Estimates, from a fitted model

# ML-estimated shear modulus G [gigapascals]; ML-estimated Debye temperature θ_D [K]; ML-estimated volume per atom [Å³ per atom]
YAl2In5 is 21.4, 200, 22.9
BaCu2GeO4 is 32.9, 320, 14.66
Mo6Cr7 is 116, 510, 13.56
Cu2SiO4 is 54, 480, 10.56
Cu6Ge3S2O18 is 36.1, 400, 11.86
BaPdSb is 22.4, 200, 29.4
KNdMoO4 is 56, 420, 14.36
F is 3.52, 160, 15.15
CsCaAg7S7Ru is 16.6, 190, 21.6
Ba3.9Ta0.1As2.6 is 16.4, 170, 36.0
Y8Se is 27.3, 240, 31.0
Co3Sb0.8Ni7.2 is 71, 390, 11.52
Nd0.99Er0.01VO4 is 45.0, 400, 14.39
BaLi0.2Na0.8F3 is 31.4, 350, 14.95
B0.2Al0.8P (space group F-43m) is 56, 560, 18.56
Mg3Sb0.995Bi0.8458Cr0.1492Te0.01 is 16.7, 200, 25.5